Estimates from a network trained on simulations for real and hypothetical materials (not calculations):

Calculations on rhombohedral NbZr2LaC2N2 (R-3m, No. 166) with ML-r²SCAN yield a net spin moment of 0.00 μB/atom.